Values estimated by a neural network for real and hypothetical materials (not first-principles results).

With ML-r²SCAN, we obtain for Er4Si2WS3O10 (Ama2) an E_form of -3.03 eV atom⁻¹.